Estimated by a model fitted to DFT

| crystal | space group | case | functional | result |
|---|---|---|---|---|
| monoclinic HfO2 | P21/c | B on Hf's site next to Y on Hf's site | ML-HSE06 | binding energy (positive if they attract) (B_Hf(+1) + Y_Hf(0) → B_Hf–Y_Hf(+1)) 1.5 eV |
| 4H-SiC | P63mc | B–Ni complex (B(C)–Ni(i)) | ML-estimated HSE06 | binding energy (positive if they attract) (B_C(-1) + Ni_i(0) → B_C–Ni_i(-1)) 0.47 eV |
| diamond cubic Si | Fd-3m | Au on Si's site next to Au on Si's site | surrogate HSE06 | binding energy (positive if they attract) (Au_Si(-1) + Au_Si(0) → Au_Si–Au_Si(-1)) 1.57 eV |
| θ-Al2O3 | - | N–Fe complex (N(O)–Fe(i)) | ML-predicted HSE06 | binding energy (positive if they attract) (N_O(0) + Fe_i(+2) → N_O–Fe_i(+2)) 1.44 eV |